Rough figures, taken from calculations and perturbed at random.

The approximate r2SCAN functional places the upper bound on the migration barrier (in all three dimensions) for $\mathrm{H_{i}}$ diffusion in bulk 2H-WS$_{2}$ (charge state +1) at about 1.01 eV.
The upper bound on the migration barrier (in all three dimensions) obtained with approximate r2SCAN for $\mathrm{H_{i}}$ diffusion in β-Ga$_{2}$O$_{3}$ (charge state +1) is 1.39 eV.
What does approximate r2SCAN give for the upper bound on the migration barrier (in all three dimensions) of Ga migration by the vacancy mechanism in NiSi (Pnma, orthorhombic, on Ni's site, paired with a vacancy of Ni)? 2.39 eV.
With the approximate r2SCAN functional, the upper bound on the migration barrier (in all three dimensions) for $\mathrm{Ti_{i}}$ diffusion in β-Ga$_{2}$O$_{3}$ (charge state +2) (remark: In r2SCAN a form with the displaced host atom further from the guest, or the host further rearranged, lies up to 0.2 eV below the lowest compact form; In r2SCAN, at the highest saddle, a mostly filled level lies 0.21 eV above the host's conduction edge, so with that method's gap the defect may not hold this charge there; The program warned of excitonic_instability at the lowest form or on the highest hop, so an electronic state may not be the lowest; At the highest saddle the closed shell isn't the lowest electronic state) works out to about 1.8 eV.
Applied to $\mathrm{Ge_{i}}$ diffusion in orthorhombic Si$_{2}$N$_{2}$O (charge state 0), approximate r2SCAN gives the upper bound on the migration barrier (within the (1 0 0) plane) as about 3.52 eV.
We report the approximate r2SCAN upper bound on the migration barrier (in all three dimensions) for Ni migration by the interstitial mechanism in YOF (R-3m, rhombohedral, charge 0) as 1.38 eV.
The approximate r2SCAN upper bound on the migration barrier (in all three dimensions) for Ga migration by the interstitial mechanism in HfSiO4 (I41/amd, zircon-type, charge +3) is 1.56 eV.
In the approximate r2SCAN description of $\mathrm{Al_{i}}$ diffusion in ordered ferroelectric HfZrO$_{4}$ (charge state +3), the upper bound on the migration barrier (within the (0 1 0) plane) is about 2.55 eV.
The upper bound on the migration barrier (in all three dimensions) obtained with approximate r2SCAN for nickel-vacancy-assisted migration of nickel-site tungsten in orthorhombic NiSi is 3.07 eV.
Here the upper bound on the migration barrier (in all three dimensions) for P migration by the interstitial mechanism in HfSiO4 (I41/amd, zircon-type, charge +5) (remark: r2SCAN's barrier changed by -0.31 eV from the smaller supercell to the larger, so it may not be converged in the cell's size; In r2SCAN a form with the displaced host atom further from the guest, or the host further rearranged, lies up to 0.6 eV below the lowest compact form) is given by approximate r2SCAN as 1.89 eV.
